Estimates, from a fitted model

# ML-estimated band gap energy [electron volts]; ML-estimated volume per atom [Å³/atom]; ML-estimated thermal conductivity [W/(m K)]; ML-estimated dielectric constant
ErTi2TlS7: 0.99 23.0 0.77 34.6
K1.9Na0.1Se: 2.22 36.1 1.94 6.3
Mo0.58W0.42Se0.56S1.44: 1.84 18.44 35.4 12.3
RbNbS2O7: 3.77 15.68 1.62 12.7
Ba4Ge2P5Sm: 0.89 28.5 0.85 20.3
Zn0.986Te0.755B0.1943Sb0.0648: 1.69 24.8 2.36 11.9
Br3FeO9: 2.47 14.77 2.47 8.7
Sr2MnGe1.6Si0.4S6O: 3.22 23.1 1.10 9.4
Li3WClO4 (P4/nmm): 5.20 13.75 2.26 6.1
BIn3O11P2: 4.74 11.99 2.99 9.3
AsK3Se11V2: 1.26 27.4 0.69 11.3
Na2.85K0.15AlAs2: 1.42 24.3 1.28 13.1
Ag3Se3Y: 1.11 23.0 0.486 15.5
Cr0.05Mn0.95Cl2: 4.68 23.4 2.32 6.2
Co0.08Cr0.92PbO4: 1.97 14.68 1.52 20.7
Br4F8Ge5 (I-4, tetragonal): 4.24 21.4 0.99 16.2